These calculated values have been blurred a little, so none is exact

wurtzite beryllia, diffusion of beryllium-site lithium via beryllium vacancies, -3 charge state / approximate HSE06 (remark: The guest and the vacancy have formal charges of one sign, so they may repel, and be kept together only by the definition) / migration energy for two-dimensional diffusion in the (0 0 1) plane 1.52 eV
aluminium nitride, yttrium-carbon pair (Y_Al–C_N) / approximate HSE06 (remark: C_N–Y_Al(+4) may not be converged; C_N(+4) may not be converged) / pairing energy (C_N[4+] + Y_Al[0] -> (C_N–Y_Al)[4+], positive if bound) 1.53 eV
β-Ga2O3 (space group C2/m), Ge on Ga's site next to Ti on Ga's site / approximate HSE06 / pairing energy (neutral defects, positive if bound) 0.11 eV
magnesia, diffusion of oxygen-site nitrogen via oxygen vacancies, -1 charge state / approximate r2SCAN / migration barrier for 3D diffusion 5.21 eV
metallic rhodium, C_i diffusion / approximate r2SCAN / migration barrier for 3D diffusion 1.98 eV
zincblende boron nitride, W_i diffusion, +2 charge state / approximate r2SCAN / migration barrier for 3D diffusion 2.44 eV
bixbyite yttrium(III) oxide, yttrium–oxygen divacancy (V_Y–V_O) / approximate HSE06 (remark: the host may rearrange around v_O–v_Y(+3); the host may rearrange around v_O–v_Y(+2)) / (3+/2+) defect level above the top of the valence band 0.29 eV
fluorite-type calcium difluoride, Ni_i diffusion, +2 charge state, unpaired electrons: 2 / approximate HSE06 / migration barrier for 3D diffusion 1.88 eV
α-quartz silicon dioxide (space group P3_221), sodium-carbon pair (Na_i–C_O) / approximate HSE06 / pairing energy (C_O[1-] + Na_i[1+] -> (C_O–Na_i)[0], positive if bound) 1.74 eV
diamond cubic Si (space group Fd-3m), Au on Si's site next to C on Si's site / approximate HSE06 / (0/1-) defect level above the top of the valence band -0.02 eV
zinc-blende GaAs (space group F-43m), Ga on As's site next to Mg on Ga's site / approximate HSE06 / pairing energy (Ga_As[1-] + Mg_Ga[1-] -> (Ga_As–Mg_Ga)[2-], positive if bound) -0.28 eV
hcp titanium, diffusion of titanium-site tantalum via titanium vacancies / approximate r2SCAN / migration barrier for 3D diffusion 1.03 eV
garnet Y3Al5O12, He_i diffusion, neutral / approximate HSE06 / E_mig along [1 -1 1] 0.81 eV
2H-WSe2 (space group P63/mmc), Nb on W's site next to O on Se's site / approximate HSE06 / pairing energy (Nb_W[1-] + O_Se[0] + h⁺ -> (Nb_W–O_Se)[0], positive if bound) 0.53 eV
aluminium arsenide, oxygen-carbon pair (O_As–C_As) / approximate HSE06 / (0/2-) defect level above the top of the valence band 1.83 eV
cadmium(II) telluride, diffusion of cadmium-site calcium via cadmium vacancies, -2 charge state / approximate r2SCAN / migration barrier for 3D diffusion 1.15 eV
fluorite-type cobalt disilicide, diffusion of cobalt-site tin via cobalt vacancies / approximate r2SCAN (remark: In r2SCAN the search met a form with two or more host atoms on other elements' sites, 1.5 eV under the path's top) / migration barrier for 3D diffusion 2.94 eV
ferroelectric orthorhombic hafnium dioxide, scandium-nitrogen pair (Sc_Hf–N_O) / approximate HSE06 / (1+/0) defect level above the top of the valence band 1.62 eV
gallium(III) nitride, nitrogen-nitrogen pair (N_i–N_i) / approximate HSE06 / pairing energy (Fermi energy at the conduction band edge, positive if bound) 0.43 eV
2H-molybdenum(IV) sulfide (space group P6_3/mmc), tantalum-phosphorus pair (Ta_Mo–P_S) / approximate HSE06 / (1-/2-) defect level below the bottom of the conduction band 0.56 eV
ZrSiO4 (space group I41/amd), N on O's site next to a vacancy of O / approximate HSE06 / (3+/2+) defect level below the bottom of the conduction band 5.94 eV
hexagonal lanthanum(III) oxide, Zr_i diffusion, +2 charge state, unpaired electrons: 2 / approximate r2SCAN / migration energy for two-dimensional diffusion in the (0 0 1) plane 2.11 eV
sinoite (disilicon dinitride oxide), carbon-aluminum pair (C_N–Al_Si) / approximate HSE06 / pairing energy (Al_Si[0] + C_N[0] -> (Al_Si–C_N)[0], positive if bound) -0.15 eV
zinc-blende ZnS (space group F-43m), vacancy of Zn next to a vacancy of Zn / approximate HSE06 (remark: v_Zn–v_Zn(-4) is lower with its parts further apart; v_Zn–v_Zn(-4) may not be converged; v_Zn–v_Zn can rearrange into a lower defect) / pairing energy (V_Zn[2-] + V_Zn[2-] -> (V_Zn–V_Zn)[4-], positive if bound) -1.84 eV
ordered Hf0.5Zr0.5O2 (space group Pc), lanthanum-gallium pair (La_Zr–Ga_Hf), an ordered alloy / approximate HSE06 (remark: some electrons of Ga_Hf–La_Zr(-4) may be the host's own; the host may rearrange around Ga_Hf–La_Zr(-4)) / (2-/4-) defect level above the top of the valence band 4.97 eV
C54 titanium disilicide, C_i diffusion / approximate r2SCAN / E_mig along [1 0 0] 0.5 eV
baddeleyite (zirconium oxide), niobium-chlorine pair (Nb_Zr–Cl_O) / approximate HSE06 / (1+/0) defect level above the top of the valence band 3.66 eV
SiGe (space group F-43m), Sn migration by the interstitial mechanism, ordered zinc-blende, charge +2 / approximate r2SCAN (remark: In r2SCAN, at the highest saddle, a mostly empty level lies below the host's valence edge, so the defect may not quite hold this charge there; At the highest saddle the closed shell isn't the lowest electronic state) / migration barrier for 3D diffusion 1.6 eV
In2O3 (space group Ia-3), vanadium migration by the interstitial mechanism, bixbyite, charge +3, unpaired electrons: 2 / approximate r2SCAN / migration barrier for 3D diffusion 1.59 eV
2H-tungsten disulphide (space group P6_3/mmc), niobium-chlorine pair (Nb_W–Cl_S) / approximate HSE06 / pairing energy (Fermi energy at the valence band edge, positive if bound) 0.97 eV
cubic scandium(III) oxide, vacancy-aluminum pair (V_O–Al_Sc) / approximate HSE06 / pairing energy (Al_Sc[0] + V_O[1-] -> (Al_Sc–V_O)[1-], positive if bound) 0.27 eV
zinc(II) oxide, magnesium-aluminum pair (Mg_Zn–Al_Zn) / approximate HSE06 / pairing energy (neutral defects, positive if bound) 0.44 eV